Surrogate-model predictions

surrogate HSE06 gives Zn at a site normally held by Ga next to one Cd atom in place of a host Ga atom in alpha-GaN an energy lowering upon pairing, Cd_Ga(+1) + Zn_Ga(0) → Cd_Ga–Zn_Ga(+1) of 0.43 eV.

ML-predicted r2SCAN gives Ba interstitial, q = +2 in HfZrO4 (space group Pc) (ordered ferroelectric) a migration barrier of 1.87 eV.

surrogate HSE06 gives Y on Al's site next to Zn on Al's site in wurtzite AlN (space group P63mc) (remark: shallow levels aren't counted) a transition level for 0/-1 relative to the VBM of 1.02 eV.

surrogate r2SCAN gives Mo(i) in charge state 0 in Cu2O (cuprite) a rate-limiting migration barrier of 0.85 eV.

ML-HSE06 gives N substituting for O and a single Ca atom replacing Sn side by side in rutile SnO2 (space group P42/mnm) a fixed-charge binding energy (q = +3) of 3.98 eV.

ML-predicted HSE06 gives interstitial Cl and Sn occupying one C site on neighbouring sites in diamond (C) a neutral-state association energy of 0.48 eV.

ML-HSE06 gives Cu_int carrying total charge +2 in ZnO (wurtzite) a rate-limiting migration barrier of 0.58 eV.

surrogate r²SCAN predicts that interstitial vanadium diffusion in garnet Y₃Al₅O₁₂ (+5 charge state) has a migration barrier of 1.48 eV.